Rough figures, taken from calculations and perturbed at random

1. c-boron nitride, carbon-carbon pair (C_N–C_N): approximate HSE06 complex binding energy (positive = bound) for neutral pair from neutral constituents 1.49 eV